Estimated by a model fitted to DFT

Compound & Functional & Remark & Result \\
\hline
Cu2ZnSnS4(100)/cubic PbTiO3(100) & estimated r²SCAN+rVV10 & - & work of separation per unit area 0.4 J/m^2 \\
PtSi(100)/Li2S(111) & estimated r²SCAN+rVV10 & this method failed a lab check: work of separation & work of separation per unit area 1 J/m^2 \\
La(111)–Pd-terminated delafossite-type PdCoO2(0001) interface & estimated r²SCAN+rVV10 & this method has passed no lab check, and failed one on pairs that react & interface separation energy 4.6 J/m^2 \\
P63/mmc Ru(0001) on F-43m GaAs(111)A & estimated r²SCAN+rVV10 & this method failed a lab check: work of separation & work of separation per unit area 2.6 J/m^2 \\
Pm-3m NdZn(111) on Pm-3m LaB6(111) & estimated r²SCAN+rVV10 & - & work of separation per unit area 2.2 J/m^2 \\
Pm(0001)/Ba3P2O8(0001) & estimated r²SCAN+rVV10 & this method failed a lab check: work of separation & work of separation per unit area 0.7 J/m^2 \\
Im-3m Nb(100) on I-42d SiO2(101) & estimated r²SCAN+rVV10 & this method failed a lab check: work of separation & work of separation per unit area 2.7 J/m^2 \\
Ti3AlN(110)/NaI(100) & estimated r²SCAN+rVV10 & this method failed a lab check: work of separation & work of separation per unit area 0.7 J/m^2 \\
Rh(001)–SiO2(001) (α-cristobalite type) interface & estimated r²SCAN+rVV10 & this method failed a lab check: a work of adhesion's change between two substrates & interface separation energy 2.2 J/m^2 \\
I41/amd MoB(001) on Fm-3m Pd(100) & estimated r²SCAN+rVV10 & - & work of separation per unit area 4.3 J/m^2 \\
Re(0001)/SbI3(01-12) & estimated r²SCAN+rVV10 & this method failed a lab check: work of separation & work of separation per unit area 1.8 J/m^2 \\
Co2Si(100)/LiPb(11-20) & estimated r²SCAN+rVV10 & - & work of separation per unit area 2.2 J/m^2 \\
K3As(10-10)/ScAl3N4(010) [wurtzite (11-20)] & estimated r²SCAN+rVV10 & - & work of separation per unit area 0.8 J/m^2 \\
P-421c Pd4S(100) on Pm-3m YZn(110) & estimated r²SCAN+rVV10 & - & work of separation per unit area 4 J/m^2 \\
HfGe2(010)/Mo2B(001) & estimated r²SCAN+rVV10 & - & work of separation per unit area 4.6 J/m^2 \\
I222 Ag2BaSnSe4(001) on P42/mnm ZnF2(110) & estimated r²SCAN+rVV10 & - & work of separation per unit area 0.4 J/m^2 \\
FePt(100)/ZrGe2(021) & estimated r²SCAN+rVV10 & - & work of separation per unit area 3.2 J/m^2 \\
SrF2(110)/Ca3PN(110) & estimated r²SCAN+rVV10 & - & work of separation per unit area 0.7 J/m^2 \\
α-W(100)/NbAs2(10-1) & estimated r²SCAN+rVV10 & - & work of separation per unit area 3.6 J/m^2 \\
HfC(100)/cubic TaN(100) & estimated r²SCAN+rVV10 & - & work of separation per unit area 1.9 J/m^2 \\
P42/mnm SnO2(101) on P63/m Si3N4(10-10) & estimated r²SCAN+rVV10 & - & work of separation per unit area 2 J/m^2 \\
TeO2(101)/CuNbO3(110) & estimated r²SCAN+rVV10 & - & work of separation per unit area 0.7 J/m^2 \\
ZrSi2(010)/CaSb2O6(10-12) & estimated r²SCAN+rVV10 & this method failed a lab check: work of separation & work of separation per unit area 3 J/m^2 \\
Ag(100)/LiAlSi(100) & estimated r²SCAN+rVV10 & this method failed a lab check: work of separation & work of separation per unit area 2 J/m^2 \\